Surrogate-model predictions

{"formula": "zinc-blende InP", "sg": "F-43m", "case": "interstitial Cl next to interstitial Cr", "xc": "ML-HSE06", "binding energy (positive if they attract) (Cl_i(+1) + Cr_i(+1) → Cl_i–Cr_i(+2)) [eV]": 0.23}